ML-DFT (r2SCAN) predicts that Zr3Ti3N8 [Pm] has an electronic permittivity by r2SCAN of 12.
ML-DFT (r2SCAN) gives 4H-SiC(000-1) covered by TiS an interface energy of 1.5 J/m².
ML-DFT (r2SCAN) gives rhombohedral SrAsO3 [R-3] (remark: without LO-TO splitting) a highest zone-center phonon frequency of 769 cm⁻¹.
ML-DFT (r2SCAN) predicts that monoclinic LiCuCdSnS4 [Pc] has a formation energy of -0.8 eV per atom.
ML-hybrid DFT (HSE06) predicts that the rhombohedral barium tin sulfide Ba4SnS5 (10-17) surface [R-3m] (from the bulk band edges) has an ionization potential of 4.0 eV.
ML-DFT (r2SCAN) gives CaMn5O7 [Cmcm] a formation energy of -2.2 eV per atom.
ML-r2SCAN+rVV10 gives 1L BiOI contacted by graphite a unrelaxed work of separation of 0.3 J/m².
an ML model of a dielectric-dependent hybrid+SOC gives the β-(Al0.375Ga0.625)2O3–β-(In0.125Ga0.875)2O3 heterointerface, coherently strained to (−201)-oriented β-Al0.25In0.5Ga1.25O3 (remark: this method failed a lab check) a hole barrier from the first layer into the second of -0.1 eV.
ML-DFT (r2SCAN) predicts that monoclinic Sr3Ca4Al10V3F59 [P21/m] (remark: without LO-TO splitting) has a highest zone-center phonon frequency of 777 cm⁻¹.
ML-r2SCAN+rVV10 with HSE06 band edges gives a hexagonal SrPd5(10-10)/cubic RuS2(100) Schottky contact (remark: this method failed a lab check) an electron barrier of 0.3 eV.
ML-r2SCAN+rVV10, from the Fermi surface gives cubic zinc indium selenide ZnIn5Se8 [F-43m] a mean plasma frequency of 2.9 eV.
ML-r2SCAN+rVV10 gives orthorhombic cadmium platinum sulfide Cd2PtS4 [Pbam] an estimated band gap of 0.8 eV.
ML-DFT (r2SCAN) predicts that amorphous Ti0.44Si0.23Ge0.18Zr0.15O2 (remark: a learned potential made the glass) has a static dielectric constant of 13.
ML-DFT (r2SCAN) predicts that hexagonal Zr2SbGa [P63/mmc] has a bulk modulus of 102 GPa.
ML-DFT (r2SCAN) predicts that orthorhombic cadmium zinc telluride Cd2ZnTe3 [Imm2] has an electronic permittivity by r2SCAN of 7.6.
ML-DFT (r2SCAN) gives tetragonal MoPt5Zn4 intermetallic [P4/mmm] a bulk modulus of 213 GPa.